The (001) surface of Au1 Mo2 Si2 in I4/mmm, no. 139 was studied in ML-RPBE, where its ΔE_H (RPBE) equals -0.02 eV.

The (001) surface of Na1 P1 Zn1 in P4/nmm, no. 129 was studied in ML-RPBE, where its ΔE_H (RPBE) equals 1.29 eV.

The (110) surface of Ni1 Pt3 Te8 in C2/m, no. 12 was studied in ML-RPBE, where its ΔE_H (RPBE) equals 0.25 eV.

The (061) surface of Cr1 Fe14 V1 in Cmmm, no. 65 was studied in ML-DFT-r2SCAN, where its adsorption energy of CO calculated with the r²SCAN functional equals -2.13 eV.

Within ML-DFT-r2SCAN, the (10-11) surface of Co2 Cu4 Rb1 S5 Tl1 in P321, no. 150 is found to have an adsorption energy of H2O calculated with the r²SCAN functional of -0.73 eV.

Within ML-DFT-r2SCAN, the (10-12) surface of Ge1 Mg1 Mn1 in P63/mmc, no. 194 is found to have a ΔE_O* (r2SCAN) of -1.30 eV.

Within ML-RPBE, the (001) surface of Ca1 Sc2 Se4 in Pnma, no. 62 is found to have a RPBE-calculated adsorption energy E_ads for CO of -0.43 eV.

The (010) surface of B1 Ga1 O4 Sr1 in Ccc2, no. 37 was studied in ML-RPBE, where its ΔE_H (RPBE) equals 1.76 eV.

The (10-10) surface of As1 Co1 Li2 in P63/mmc, no. 194 was studied in an ML model of the study of adsorption in HSE06 (starting from r2SCAN's structures), where its hydrogen adsorption energy calculated with the HSE06 hybrid functional equals -0.19 eV.

The (001) surface of La6Mn6IrPt8Rh3 in P4/mmm was studied in ML-RPBE, where its RPBE-calculated adsorption energy E_ads for OH equals -1.35 eV.

Within ML-BEEF-vdW, on RPBE's structures, the (107) surface of Ag5 Ba1 In1 in I-4m2, no. 119 is found to have a CO adsorption energy (BEEF-vdW) of -0.51 eV.

The (001) surface of Cu4Pd3In in Immm was studied in an ML model of the study of adsorption in HSE06 (starting from r2SCAN's structures), where its adsorption energy E_ads of CO calculated with the HSE06 hybrid functional equals -1.10 eV.

Within an ML model of the study of adsorption in HSE06+D4 (starting from r2SCAN+rVV10's structures), the (0001) surface of Co3 Mn1 Sn4 in P-6m2, no. 187 is found to have an E_ads(S) from HSE06+D4 of -2.13 eV.

Within an ML model of the study of adsorption in HSE06+D4 (starting from r2SCAN's structures), the (010) surface of Ge1 N1 O2 Sm1 in Pmn21, no. 31 is found to have an E_ads of CO (HSE06+D4) of -0.66 eV.

Within ML-RPBE, the (100) surface of Co5 Fe1 in Cmmm, no. 65 is found to have a ΔE_N (RPBE) of -0.39 eV.

The (113) surface of CoPt12Zn3 in P4/mmm was studied in ML-RPBE, where its RPBE-calculated adsorption energy E_ads for CO equals -1.60 eV.